Rough figures, taken from calculations and perturbed at random.

The approximate r²SCAN (VASP, relaxed, k points: 4) data give the change in electron Schottky barrier height for Se for Ge in plane 4 (site 1, with 4 Ge as neighbours) at a contact of amorphous Ti0.50Ge0.50 on Ge, sample 1 as about -0.7 eV.
Evaluating the change in electron Schottky barrier height for As for Si in the film (site 13, with 6 Ti and 2 Si as neighbours) at a contact of amorphous Ti0.50Si0.50 on Si, sample 6 with approximate r²SCAN (Ansatz, on VASP's structure) gives 0.0 eV.
For As for Ge in plane 3 (site 4, with 1 Ti, 1 Ge and 3 Si as neighbours) at a contact of amorphous Ti0.33(Si,Ge)0.67 on Si0.5Ge0.5, sample 4, the approximate r²SCAN (VASP, relaxed) change in electron Schottky barrier height is about -0.35 eV.
The short answer is that the approximate r²SCAN (VASP, relaxed) change in electron Schottky barrier height for sample 4 of the contact of amorphous Ni0.50Si0.50 on silicon with Si replaced by Sb at plane 3, site 3 (4 Si neighbours) is -0.53 eV.
Within approximate r²SCAN (VASP, relaxed, spin orbit: False), the change in electron Schottky barrier height for the Sn-doped a-Zr0.50Si0.50/Si contact (sample 2, dopant on Si site 3 in the film, coordination 6 Zr + 3 Si) comes to about 0.03 eV.
The approximate HSE06 + spin-orbit coupling number for the change in electron Schottky barrier height of sample 3 of the contact of amorphous Ni0.50Si0.50 on silicon with Si replaced by B at plane 1, site 1 (4 Si neighbours) is about -0.01 eV.
For B-doped a-Zr0.50Si0.50/Si contact sample 2 (dopant on Si site 2, layer 2, coordination: 1 Zr + 4 Si), the change in electron Schottky barrier height at the approximate HSE06 + spin-orbit coupling level of theory is 0.58 eV.
If you need the change in electron Schottky barrier height for an amorphous Ti0.33(Si,Ge)0.67 contact on Si0.5Ge0.5 (sample 4) with As in place of the plane-1 Si atom at site 3 (adjacent to 2 Ti, 2 Ge and 2 Si), approximate HSE06 + spin-orbit coupling gives -0.07 eV.
We consider sample 1 of the contact of amorphous Hf0.50Si0.50 on silicon with Si replaced by B at plane 4, site 2 (4 Si neighbours), for which the approximate r²SCAN (Ansatz, on VASP's structure, spin orbit: False) change in electron Schottky barrier height is about 0.9 eV.
Our approximate HSE06 + spin-orbit coupling estimate of the change in electron Schottky barrier height for the a-Ti0.62(Si,Ge)0.38/Si0.5Ge0.5 junction (sample 1) with one Ge atom of the amorphous film (site 7, next to 8 Ti and 1 Si) replaced by P is about 0.1 eV.
Evaluating the change in electron Schottky barrier height for Ga for Ge in the film (site 11, with 5 Ti, 2 Ge and 1 Si as neighbours) at a contact of amorphous Ti0.50(Si,Ge)0.50 on Si0.5Ge0.5, sample 11 with approximate r²SCAN (VASP, relaxed, force limit: 0.01) gives about -0.10 eV.
Note on the antimony interstitial at site 2 (4 Zr and 5 Si neighbours) in an amorphous Zr0.50Si0.50 contact layer on silicon (sample 2): change in electron Schottky barrier height with approximate r²SCAN (VASP, unrelaxed) is -0.15 eV.
Approximate r²SCAN (VASP, relaxed) predicts the change in electron Schottky barrier height for sample 3 of the contact of amorphous Ni0.50Si0.50 on silicon with Si replaced by Sb at plane 4, site 1 (4 Si neighbours) to be about -1.22 eV.
This section concerns the In_Si defect coordinated to 1 Ge and 3 Si at site 1 in plane 2 of Si0.5Ge0.5/a-Ti0.33(Si,Ge)0.67 junction sample 4, whose change in electron Schottky barrier height in approximate r²SCAN (Ansatz, on VASP's structure, cells: 2, spin orbit: False) is about 0.3 eV.
